Neural-network predictions for possibly hypothetical materials (not simulated directly).

compound, method, remark, Young's contact angle [deg]
tungsten (110)/yttrium orthovanadate (100) stack, ML-r²SCAN+rVV10, this method failed a lab check, 130
iridium (001)/magnesium titanate (0001) stack, ML-r²SCAN+rVV10, this method failed a lab check, 136
ruthenium aluminide (110)/Sr-ended strontium zirconate (101) stack, ML-r²SCAN+rVV10, this method failed a lab check, 125
copper (001)/α-silicon nitride-type silicon nitride (0001) stack, ML-r²SCAN+rVV10, this method failed a lab check, 96
ruthenium aluminide (110)/PtCoO₂ (112̄0) stack, ML-r²SCAN+rVV10, this method failed a lab check, 81
calcium (111)/C-ended Ti₃AlC (111) stack, ML-r²SCAN+rVV10, this method failed a lab check, 0
magnesium (0001)/calcium stannate (001) stack, ML-r²SCAN+rVV10, this method failed a lab check, 0
aluminum (111)/nickel monosilicide (011) stack, ML-r²SCAN+rVV10, this method failed a lab check, 2
iridium (001)/magnesium silicon nitride (100) stack, ML-r²SCAN+rVV10, this method failed a lab check, 97
nickel (111)/molybdenum trioxide (100) stack, ML-r²SCAN+rVV10, this method failed a lab check, 123
Sn(100) on GaN(11−20) (wurtzite structure), ML-r²SCAN+rVV10, this method failed a lab check, 27
Sn(100) on In2O3(01−12) (corundum structure), ML-r²SCAN+rVV10, this method failed a lab check, 25